According to ML-r²SCAN, ordered In3Sb0.75P0.25Pd4 (C2/m) has a plasma frequency ωp of 4.02 eV.